Properties predicted by machine learning for known or invented materials (not simulated directly):

With ML-r2SCAN meta-GGA, we obtain for CsGaTiO4 (space group Cm, no. 8) a bulk modulus K of 42.1 GPa.
Calculations on the (11-20) RbEuS2 surface (space group R-3m, no. 166) with ML-r²SCAN+rVV10 yield a γ_surf of 0.59 J/m2.
Calculations on the (114) Ba2Bi6O8Se3 surface (space group P-4m2, no. 115) with ML-r2SCAN meta-GGA yield a valence band maximum below the vacuum level of 4.31 eV.
With ML-r2SCAN meta-GGA, we obtain for CaRh5P3 (space group P4/nmm, no. 129) a predicted band gap of 0.00 eV.
With ML-r2SCAN meta-GGA, we obtain for the (011) surface of KZn4P3 (space group F222) a γ_surf of 0.47 J/m2.
Calculations on SrTi2O2(AsO4)2 (space group P2_1/c, no. 14) with ML-HSE06 hybrid DFT yield a formation energy of -2.40 eV per atom.
With ML-r²SCAN+rVV10, we obtain for the (11-1) surface of La2UTc2 (space group C2/c) a γ_surf of 1.27 J/m2.
With ML-r²SCAN+rVV10, we obtain for C2H6N6O2 (space group Cc, no. 9) a predicted band gap of 3.62 eV.